{"compound": "amorphous Ge7Sn13Se80", "method": "ML-r2SCAN with HSE06's shift", "remark": "a learned potential made the glass; this method failed a lab check", "estimated optical gap E_opt from Tauc extrapolation [eV]": 1.35}
{"compound": "amorphous As60W40 oxide", "method": "ML-r2SCAN with HSE06's shift", "remark": "a learned potential made the glass; this method failed a lab check", "estimated optical gap E_opt from Tauc extrapolation [eV]": 4.01}
{"compound": "Te-Ta-O glass (cation ratio Te:Ta = 90:10)", "method": "ML-r2SCAN with HSE06's shift", "remark": "a learned potential made the glass; this method failed a lab check", "estimated optical gap E_opt from Tauc extrapolation [eV]": 3.58}
{"compound": "silicon niobium titanium oxide glass (Si0.47Nb0.33Ti0.2O2.165)", "method": "ML-r2SCAN with HSE06's shift", "remark": "a learned potential made the glass; this method failed a lab check", "estimated optical gap E_opt from Tauc extrapolation [eV]": 4.50}
{"compound": "Ta27.6Al5.7O45.4N21.4 glass", "method": "ML-r2SCAN with HSE06's shift", "remark": "a learned potential made the glass; this method failed a lab check", "estimated optical gap E_opt from Tauc extrapolation [eV]": 3.50}
{"compound": "sodium aluminum magnesium silicon oxide glass (Na0.31Al0.28Mg0.26Si0.15O1.135)", "method": "ML-r2SCAN with HSE06's shift", "remark": "a learned potential made the glass; this method failed a lab check", "estimated optical gap E_opt from Tauc extrapolation [eV]": 4.90}
{"compound": "gallium tungsten silicon oxide glass (Ga0.63W0.19Si0.18O1.875)", "method": "ML-r2SCAN with HSE06's shift", "remark": "a learned potential made the glass; this method failed a lab check", "estimated optical gap E_opt from Tauc extrapolation [eV]": 4.40}
{"compound": "silicon potassium zirconium tantalum oxide glass (Si0.5K0.28Zr0.18Ta0.04O1.6)", "method": "ML-r2SCAN with HSE06's shift", "remark": "a learned potential made the glass; this method failed a lab check", "estimated optical gap E_opt from Tauc extrapolation [eV]": 5.69}